Rough figures, taken from calculations and perturbed at random.

Evaluating the activation energy of diffusion for migration of the Zr$_{Rh}$–V$_{Rh}$ pair in elemental rhodium (Rh) (#225, fcc) with approximate DFT (r2SCAN) gives about 3.14 eV.
With approximate r2SCAN+rVV10 with HSE06 band edges, the hole barrier from the lower sheet into the upper for 1L-MoTe$_2$/1L-WTeS (remark: this method failed a lab check: barrier for holes) is about -1.37 eV.
Using approximate r2SCAN+rVV10 with HSE06 band edges, we find that the electron barrier from the lower sheet into the upper for 1L-InSe/1L-WSeS is about 0.10 eV.
Approximate DFT (r2SCAN) predicts the energy relative to the main interface site (in place of Si, in the interior of Si0.25Ge0.75) for Te in place of Ge or Si at the interface of Ge on Si0.25Ge0.75(001) (1.59×10¹⁴ per cm²) (remark: the alloy is an ordered stand-in) to be 0.07 eV.
The approximate DFT (r2SCAN) prediction for the segregation energy (from the interior of GaAs) of Zn in place of Al or Ga at the interface of Al0.5Ga0.5As on GaAs(001) (1.56×10¹⁴ per cm²) is 0.1 eV.
In this work, the segregation energy (from the interior of Si0.5Ge0.5) for S in place of Ge or Si at the interface of Si0.5Ge0.5 on Ge(001) (0.78×10¹⁴ per cm²) (remark: the alloy is an ordered stand-in) at the approximate DFT (r2SCAN) level is about 0.10 eV.
For the vacancy formation energy of Ge migration by the vacancy mechanism in Au (Fm-3m, fcc, on Au's site, paired with a vacancy of Au), approximate DFT (r2SCAN) yields 0.8 eV.
For interstitial O adjacent to a Si dopant on a La site in hexagonal lanthanum sesquioxide (#164), approximate hybrid DFT (HSE06) gives the binding energy (positive if they attract) (Fermi level at mid-gap) as 0.9 eV.
For the electron barrier for CoPt(100) on Sc$_2$S$_3$(001) (remark: this method failed a lab check: a barrier's change between two metals on one substrate), the approximate r2SCAN+rVV10 with HSE06 band edges value is 0.9 eV.
According to approximate DFT (r2SCAN), the lowest energy found relative to the nearest pair (charge +2, 4.98 Å apart) for a vacancy on the O sublattice adjacent to a Ti dopant on a Hf site in m-hafnium(IV) oxide equals about 0.25 eV.
Here the migration barrier (within the (0 0 1) plane) for Si interstitial migration in yttrium oxide fluoride (YOF) (#166, rhombohedral, q = +4) (remark: In r2SCAN a form with the displaced host atom further from the guest, or the host further rearranged, lies up to 0.3 eV below the lowest compact form; In r2SCAN the search met a form with two or more host atoms on other elements' sites, 2.6 eV under the path's top; The r2SCAN search in 96 sites also met a path whose top is at only about 1.6 eV; The lowest form's or the saddle's largest moves, in the smaller cell and then in HSE06, add up to over 0.8 Å, so HSE06's value is less sure) is given by approximate hybrid DFT (HSE06) as about 2.1 eV.
If you need the hole barrier from the first layer into the second for a Si/SiGe (46.875% Ge) heterostructure, strained to Si (001), approximate HSE06 with spin–orbit coupling gives about -0.58 eV.
